Machine-learning estimates, not calculations

ML-HSE06 run on zinc-blende SiC, Cl_C-C_i pair (remark: shallow levels aren't counted) finished: +1/0 ionization level above the VBM = 2.15 eV
ML-predicted HSE06 run on molybdenite (MoS2) [P63/mmc], substitutional C on the S sublattice paired with Mg replacing a Mo atom (remark: shallow levels aren't counted) finished: -2/-3 charge-state transition energy above the VBM = 1.31 eV